Approximate values from a learned model for possibly hypothetical materials (not simulated directly):

| formula | space group | case | method | remark | result |
|---|---|---|---|---|---|
| CrB2O4 | No. 15 | - | ML-HSE06 | - | electronic part of the relative permittivity (ε_el) 3.37 |
| Pnnm Zr2Se(100) on Fm-3m Li2Se(111), fit 2 | - | - | ML-r²SCAN+rVV10 | this method failed a lab check | interface separation energy 0.49 J m-2 |
| lutetium magnesium hafnium nitride (LuMgHf2N4) | No. 119 | (112) facet | ML-r2SCAN | - | specific surface energy 1.73 J m-2 |
| Sr6As2PN | P21/c | - | ML-HSE06 | - | predicted band gap E_g 1.45 eV |
| I4/mmm Ca4As2O(001)/P-4m2 InGaAs2(100) [zincblende (110)] heterojunction | - | - | ML-r²SCAN+rVV10 with HSE06 band edges | - | VBO (Ca4As2O relative to InGaAs2) -0.30 eV |
| In4Ti3Sn intermetallic | No. 71 | - | ML-r2SCAN | - | E_f -0.18 eV atom⁻¹ |
| Pm-3m VIr3(100) on Pa-3 PtP2(100) | - | - | ML-r²SCAN+rVV10 with HSE06 band edges | this method failed a lab check | n-type Schottky barrier 1.03 eV |
| HgZn4S5 | R3m | interstitial H | an ML model of the study of a defect (r²SCAN, against HSE06's band edges) | further charges may be stable | ΔH_f of the defect at E_F = E_VBM + E_g/2 in its most favorable growth limit 1.44 eV |
| C12H24Ga2F8GdNa5O21 | R32 | - | ML-HSE06 | - | predicted band gap E_g 6.95 eV |
| C14 HoMg2 | - | (11-23) facet | ML-r2SCAN | - | specific surface energy 1.06 J m-2 |
| BaMn2(PO4)2 | No. 148 | - | ML-r²SCAN+U | - | G 40.9 GPa |
| zirconium molybdenum oxide (Zr2MoO6) | No. 150 | - | ML-r²SCAN+U | - | incompressibility 212 GPa |
| Sc22Zn7Ga3Rh28 intermetallic | No. 225 | - | ML-r2SCAN | - | G 66 GPa |
| Li3Lu3MnNi3F20 | No. 7 | - | ML-r²SCAN+U | - | electron effective mass m* 25.2 m_e |
| ScMn2Al5 | I4/mmm | neutral Sc vacancy, Sc-rich | ML-r2SCAN | - | E_f 2.72 eV |
| Al4AsP3 | P-43m | As and Al on each other's sites, charge: 0 | ML-r²SCAN+rVV10 | - | formation energy of a close antisite pair 3.22 eV |